BaGeSeS(110) surface [No. 14] | ML-r2SCAN+rVV10 | surface energy 0.45 J/m2
AgBi5Se8 [Pc] | ML-r2SCAN+rVV10 | formation energy -0.36 eV/atom
CeCdV2O8(001) surface [No. 119], from the bulk band edges | ML-DFT (r2SCAN) | ionization energy 7.94 eV
Bi2Se3 in bilayer form | ML-r2SCAN+rVV10 (remark: this method failed a lab check) | work of separation 0.287 J/m²